Machine-learning estimates, not calculations

compound & functional & remark & interfacial work of separation [J/m2] \\
\hline
I4/mmm PbF4(001) on R-3m Cs2O(0001) & ML-r2SCAN+rVV10 & - & 1.4 \\
trimolybdenum silicide (111) (Pm-3n) deposited on aluminum(100) (Fm-3m) & ML-r2SCAN+rVV10 & - & 3.59 \\
InGaAs$_2$(112) (P-4m2) [zincblende (110)] deposited on silica(100) (P4$_1$2$_1$2) & ML-r2SCAN+rVV10 & - & 1.46 \\
FeNi$_3$(100) (Pm-3m) deposited on ScRh$_3$(100) (Pm-3m) & ML-r2SCAN+rVV10 & - & 4.93 \\
I-42m V3S(110) on I4/mmm Pt2Si(112) & ML-r2SCAN+rVV10 & - & 2.96 \\
tantalum diantimonide (20-1) (C2/m) deposited on titanium diselenide (0001) (P-3m1) & ML-r2SCAN+rVV10 & - & 0.38 \\
lutetium(10-10) (P6$_3$/mmc) deposited on chrome carbide (001) (Pnma) & ML-r2SCAN+rVV10 & - & 4.13 \\
zinc aluminum telluride (100) (I-4) deposited on aluminum arsenide (110) (F-43m) & ML-r2SCAN+rVV10 & - & 0.25 \\
zinc metatitanate (0001) (R-3) deposited on gadolinium aluminate (110) (Pnma) & ML-r2SCAN+rVV10 & - & 1.87 \\
aluminum(111) on calcium titanate (100) (orthorhombic perovskite type) & ML-r2SCAN+rVV10 & this method failed a lab check: a work of adhesion's change between two substrates & 1.05 \\
CaO$_2$H$_2$(0001) (P-3m1) deposited on lithium oxide (111) (Fm-3m) & ML-r2SCAN+rVV10 & - & 0.5 \\
Pm-3m BaZrO3(100) on Fm-3m NaBr(100) & ML-r2SCAN+rVV10 & - & 0.95 \\
titanium disilicide (021) (Cmcm) deposited on sodium bifluoride (01-12) (R-3m) & ML-r2SCAN+rVV10 & this method failed a lab check: work of separation & 0.44 \\
LaPd$_3$(100) (Pm-3m) deposited on barium zirconate (100) (Pm-3m) & ML-r2SCAN+rVV10 & this method failed a lab check: work of separation & 2.35 \\
yttrium dihydride (111) (Fm-3m) deposited on trititanium aluminide (0001) (P6$_3$/mmc) & ML-r2SCAN+rVV10 & - & 2.32 \\
aluminum(111) on ceria(110) (fluorite type) & ML-r2SCAN+rVV10 & this method failed a lab check: a work of adhesion's change between two substrates & 1.89 \\
Pnma Pd3B(001) on Ibam V6Si5(110) & ML-r2SCAN+rVV10 & - & 3.59 \\
I-4 InPS4(100) on Fdd2 PtF4(010) & ML-r2SCAN+rVV10 & - & 1.13 \\
Fd-3m LaRu2(110) on P4/nmm Bi2OS2(001) & ML-r2SCAN+rVV10 & this method failed a lab check: work of separation & 2.25 \\
Nb$_5$Te$_4$(100) (I4/m) deposited on Zr$_5$Te$_6$(11-20) (P-3m1) & ML-r2SCAN+rVV10 & - & 0.52 \\
magnesium(0001) (P6$_3$/mmc) deposited on molybdenum diboride (01-12) (R-3m) & ML-r2SCAN+rVV10 & - & 2.67 \\
MnGa(001) (P4/mmm) deposited on CuAl(10-1) (C2/m) & ML-r2SCAN+rVV10 & - & 3.22 \\
cobalt aluminide (111) (Pm-3m) deposited on manganese phosphorus trisulfide (001) (C2/m) & ML-r2SCAN+rVV10 & this method failed a lab check: work of separation & 1.94 \\
dinickel silicide (101) (Pnma) deposited on cesium sulfide (001) (Pnma) & ML-r2SCAN+rVV10 & this method failed a lab check: work of separation & 0.93 \\